About these data: all values are estimated by a machine-learned model of the named method and are neither calculated nor measured. Some random noise has been added.

As for one aluminum atom in an interstitial position at the interface between TiGe2 and Ge(111) (remark: an idealized interface), the segregation energy (best interface site versus semiconductor bulk, negative values favour pile-up) with ML-estimated r²SCAN comes out at about -2.28 eV.
The value we adopt for the ML-estimated r²SCAN relaxed adhesion energy (work per area to split the interface, minimized over which surface keeps the impurity) of TaN(001) (rock salt type) covered first with an amount of carbon equivalent to 0.88 ML and then with Ag(111) (remark: not checked against measurements) is 0.8 J/m².
In ML-estimated r²SCAN, the bulk-to-interface transfer energy (dopant energy at the best interface site minus that in the semiconductor) associated with the Co_i defect at the boundary between Si(110) and a film of Mo2C (ζ-Fe2N type) (remark: an idealized interface) is about -2.1 eV.
Within ML-estimated HSE, the binding energy (positive if they attract) (between neutral defects) for a substitutional Mo impurity neighboring a substitutional Cu impurity in Ge comes to 0.48 eV.
Property: trap binding energy (last interstitial only, all species neutral, positive if trapped); system: one chromium atom in an interstitial position held at a single Sn4V defect in diamond-cubic Ge (Fd3̄m); ML-estimated HSE value: 1.8 eV.
The ML-estimated r²SCAN value of the interfacial work of separation (both surfaces relaxed, impurity retained by the one that binds it more strongly) for Ni(111) bonded to N-terminated ε-Fe2N-structured Ta2N(11-21) with nitrogen at an areal density of 12.7 nm^-2 in between (remark: not checked against measurements) is 2.18 J/m².
The ML-estimated r2SCAN+rVV10 value of the relaxed work of separation (cost per unit area of detaching the film, with the impurity on the more favourable face) for the Zn(0001)/SiO2(100) (rutile type) stack with a sheet density of 1.1e15 carbon atoms per cm² between the layers (remark: this method failed a lab check: a work of adhesion's change between two substrates) is 0.34 J/m².
For interstitial niobium at the Si(100) face beneath a layer of MoN (rock salt) (remark: an idealized interface), ML-estimated r²SCAN gives the interface segregation energy (referenced to the dopant inside the semiconductor, negative if the best interface site attracts it) as -1.7 eV.
Method: ML-estimated r²SCAN; property: minimum segregation energy (interface minus semiconductor interior, at the most favourable site); structure: an interstitial copper atom at the plane of contact between Be and Si(110) (remark: an idealized interface); value: -1.6 eV.
Note that the ML-estimated r²SCAN interfacial dopant segregation energy for the AgZn (relaxed from COD 9008800)/Si(111) interface with the zirconium interstitial (remark: an idealized interface) is -1.8 eV.
Using ML-estimated r²SCAN, we find that the segregation energy (minimum dopant energy over interface sites minus its energy within the semiconductor) for tellurium substituting for Si sitting between the VH2 film and the Si(100) surface (remark: an idealized interface) is -2.00 eV.
Method: ML-estimated r²SCAN; property: work of separation after relaxation; structure: the Au(001)/CuAl2-structured Ni2B(112) interface after the addition of 9.4 atoms of chlorine per square nanometre (remark: not checked against measurements); value: 0.5 J/m².
The ML-estimated HSE result for the pair binding energy (positive if bound) for neutral pair from neutral constituents of a defect pair of S on the O site and Ru on the In site in bixbyite In2O3 (Ia-3) is 0.2 eV.
This section concerns substitutional beryllium where a-SiO2 meets SiGe3(001) (remark: an idealized interface; a learned potential made the glass), whose dopant segregation energy in ML-estimated r²SCAN is -1.0 eV.
ML-estimated r²SCAN | beryllium substituting for Si at the buried interface of Eu (bcc)-covered Si(100) (remark: an idealized interface) | segregation energy (best interface site versus semiconductor bulk, negative values favour pile-up) | about -2.36 eV
